* triclinic MgCa$_7$B$_{16}$C$_{16}$ [P-1, triclinic], (01-2) face: an ML model of the study of adsorption in HSE06+D4 (starting from r²SCAN's structures) adsorption energy of N by HSE06+D4 -0.7 eV
* Zr8Ni3Pd21 [Fmm2], (100) surface: ML-RPBE adsorption energy of O by RPBE -0.8 eV
* orthorhombic NbMg$_2$N$_3$ [Cmc2$_1$, orthorhombic], (110) face: an ML model of the study of adsorption in HSE06+D4 (starting from r²SCAN's structures) adsorption energy of H by HSE06+D4 -0.4 eV
* hexagonal Be$_3$N [P6$_3$22, hexagonal], (21-30) face: ML-RPBE adsorption energy of H by RPBE -0.4 eV
* tetragonal Ni$_2$CaAs$_2$ [I4/mmm, tetragonal], (001) face: ML-RPBE adsorption energy of H by RPBE 0.2 eV
* tetragonal PbZn$_3$Nd [I4mm, tetragonal], (101) face: an ML model of the study of adsorption in HSE06 (starting from r²SCAN's structures) adsorption energy of CO by HSE06 -0.8 eV
* orthorhombic Pt$_4$Th$_3$Sc$_2$ [Cmc2$_1$, orthorhombic], (021) face: an ML model of the study of adsorption in HSE06 (starting from r²SCAN's structures) adsorption energy of O by HSE06 -3.2 eV
* TbCoZn [P-62m], (0001) surface: ML-RPBE adsorption energy of CO by RPBE -1.9 eV
* 3C-silver, (111) face: ML-RPBE adsorption energy of N by RPBE 2.5 eV
* tetragonal Pt$_3$Ti [P4/nmm, tetragonal], (101) face: ML-RPBE adsorption energy of O by RPBE -0.4 eV
* tetragonal OsTi$_2$B$_2$ [P4/mnc, tetragonal], (101) face: ML-BEEF-vdW, on RPBE's structures adsorption energy of H by BEEF-vdW -1.0 eV
* orthorhombic IrTiMg [Imma, orthorhombic], (101) face: ML-RPBE adsorption energy of H by RPBE -0.5 eV
* rhombohedral IrBa$_4$O$_6$ [R-3c, rhombohedral], (11-20) face: an ML model of the study of adsorption in HSE06 (starting from r²SCAN's structures) adsorption energy of H by HSE06 -1.0 eV
* orthorhombic AlZn$_2$Ag$_5$ [Pbam, orthorhombic], (120) face: ML-DFT (r2SCAN) adsorption energy of H by r2SCAN 0.0 eV
* tetragonal Hg$_2$SeS [P-4m2, tetragonal], (112) face: an ML model of the study of adsorption in HSE06+D4 (starting from r²SCAN's structures) adsorption energy of H by HSE06+D4 0.4 eV
* rhombohedral iron platinum (FePt) [R-3m, rhombohedral], (10-11) face: ML-RPBE adsorption energy of CO by RPBE -1.2 eV
* monoclinic Cr$_2$FeBeLiAsO$_8$ [C2/m, monoclinic], (10-1) face: ML-DFT (r2SCAN) adsorption energy of CO by r2SCAN -1.0 eV
* tetragonal Hf$_4$Fe$_3$Ge [I4/mmm, tetragonal], (001) face: ML-RPBE adsorption energy of OH by RPBE -1.7 eV
* monoclinic Mn$_3$Sr$_8$N$_8$ [C2/m, monoclinic], (311) face: ML-RPBE adsorption energy of CO by RPBE -1.2 eV
* W6Mo2Cr [Fmmm], (011) surface: an ML model of the study of adsorption in HSE06 (starting from r²SCAN+rVV10's structures) adsorption energy of CO by HSE06 -2.3 eV
* tetragonal Al$_2$IrCr$_2$ [I4/mmm, tetragonal], (001) face: ML-DFT (r2SCAN) adsorption energy of O by r2SCAN -1.5 eV
* trigonal GaNi$_3$Fe$_2$ [P-3m1, trigonal], (10-12) face: ML-DFT (r2SCAN) adsorption energy of H by r2SCAN -0.7 eV
* tetragonal BeRu$_3$V$_2$ [P4/mmm, tetragonal], (001) face: ML-RPBE adsorption energy of O by RPBE -1.2 eV
* orthorhombic Ba$_3$NiW$_3$ [Cmcm, orthorhombic], (131) face: an ML model of the study of adsorption in HSE06+D4 (starting from r²SCAN's structures) adsorption energy of H by HSE06+D4 -0.8 eV